These calculated values have been blurred a little, so none is exact

At the approximate DFT-HSE06 level, Ge on Ga's site next to a vacancy of Ga in wurtzite GaN (P63mc) shows a transition level above valence band (+1/0) of 0.88 eV.
At the approximate DFT-HSE06 level, a defect pair of hafnium incorporated on the aluminum sublattice and gallium incorporated on the aluminum sublattice in aluminium nitride shows a transition level above valence band (+1/0) of 4.76 eV.
At the approximate DFT-HSE06 level, Al on Si's site next to vanadium (V, which isn't a vacancy) on Si's site in 4H-SiC (P63mc) shows a transition level above valence band (-1/-2) of 2.78 eV.
At the approximate DFT-HSE06 level, a defect pair of interstitial hydrogen and titanium incorporated on the hafnium sublattice in ferroelectric orthorhombic hafnium(IV) oxide shows a transition level above valence band (+1/0) of 4.46 eV.
At the approximate DFT-HSE06 level, a defect pair of interstitial fluorine and carbon incorporated on the oxygen sublattice in m-zirconium(IV) oxide (remark: C_O–F_i(+4) can rearrange into a lower defect; C_O–F_i(+3) can rearrange into a lower defect; C_O–F_i can rearrange into a lower defect) shows a transition level above valence band (+4/+3) of 2.47 eV.
At the approximate DFT-HSE06 level, a defect pair of hafnium incorporated on the yttrium sublattice and fluorine incorporated on the oxygen sublattice in cubic yttrium sesquioxide shows a transition level above valence band (-1/-2) of 5.29 eV.
At the approximate DFT-HSE06 level, a defect pair of a vacancy on the oxygen sublattice and calcium incorporated on the lanthanum sublattice in rhombohedral perovskite lanthanum aluminium oxide shows a transition level above valence band (+1/0) of 3.67 eV.
According to approximate DFT-HSE06, a defect pair of zinc incorporated on the gallium sublattice and magnesium incorporated on the gallium sublattice in β-gallium sesquioxide (remark: the host may rearrange around Mg_Ga–Zn_Ga(+1)) has a transition level above valence band (+1/0) of 0.74 eV.
According to approximate DFT-HSE06, a defect pair of tungsten incorporated on the indium sublattice and fluorine incorporated on the oxygen sublattice in indium gallium zinc oxide (P2/m, No. 10) (an ordered alloy) has a transition level above valence band (+3/+2) of 2.26 eV.
At the approximate DFT-HSE06 level, Al on Zn's site next to a vacancy of S in zinc-blende ZnS (F-43m) shows a transition level above valence band (+3/+1) of 0.78 eV.
According to approximate DFT-HSE06, a defect pair of yttrium incorporated on the zirconium sublattice and carbon incorporated on the oxygen sublattice in hafnium zirconate (Pc, No. 7) (an ordered alloy) has a transition level above valence band (-1/-2) of 3.38 eV.
According to approximate DFT-HSE06, F on O's site next to a vacancy of Si in Si2N2O (Cmc21) (remark: F_O–v_Si(-3) may not be converged) has a transition level above valence band (-2/-3) of 3.72 eV.
According to approximate DFT-HSE06, a defect pair of hafnium incorporated on the aluminum sublattice and gallium incorporated on the aluminum sublattice in corundum (aluminum(III) oxide) has a transition level above valence band (+1/-1) of 6.4 eV.
At the approximate DFT-HSE06 level, Be on Al's site next to C on As's site in zinc-blende AlAs (F-43m) (remark: Be_Al–C_As(0) may not be converged) shows a transition level above valence band (0/-1) of -0.19 eV.
At the approximate DFT-HSE06 level, Si on C's site next to Si on C's site in C (Fd-3m) shows a transition level above valence band (+1/0) of 0.54 eV.
At the approximate DFT-HSE06 level, a defect pair of interstitial hydrogen and nitrogen incorporated on the oxygen sublattice in bixbyite diindium trioxide (Ia-3, No. 206) (remark: N_O–H_i(+4) may not be converged) shows a transition level above valence band (+4/+3) of 0.93 eV.
At the approximate DFT-HSE06 level, a tellurium-vacancy complex in elemental silicon shows a transition level above valence band (+1/0) of 0.75 eV.
According to approximate DFT-HSE06, a defect pair of a vacancy on the silicon sublattice and titanium incorporated on the silicon sublattice in beta-trisilicon tetranitride (remark: the host may rearrange around Ti_Si–v_Si(-1); the host may rearrange around Ti_Si–v_Si(-2); Ti_Si–v_Si can rearrange into a lower defect) has a transition level above valence band (-1/-2) of 1.75 eV.
At the approximate DFT-HSE06 level, a defect pair of carbon incorporated on the oxygen sublattice and boron incorporated on the silicon sublattice in α-quartz silicon(IV) oxide (P3221, No. 154) shows a transition level above valence band (+1/0) of 3.26 eV.
According to approximate DFT-HSE06, nitrogen incorporated on the oxygen sublattice in hexagonal lanthanum sesquioxide (P-3m1, No. 164) has a transition level above valence band (0/-1) of 2.47 eV.
According to approximate DFT-HSE06, aluminum incorporated on the titanium sublattice in rutile titanium(IV) oxide (remark: sensitive to the host's soft mode) has a transition level above valence band (0/-1) of 0 eV.
At the approximate DFT-HSE06 level, a defect pair of nitrogen incorporated on the oxygen sublattice and fluorine incorporated on the oxygen sublattice in α-quartz germanium(IV) oxide (P3121, No. 152) (remark: the host may rearrange around F_O–N_O(+3); F_O–N_O(+3) may not be converged; F_O–N_O(+1) has rearranged away from the named sites) shows a transition level above valence band (+3/+1) of 1.13 eV.
At the approximate DFT-HSE06 level, O on N's site in BN (F-43m) shows a transition level above valence band (+1/-1) of 5.1 eV.
According to approximate DFT-HSE06, Ga on Ge's site next to S on Ge's site in diamond-cubic Ge (Fd-3m) has a transition level above valence band (+1/0) of 0.76 eV.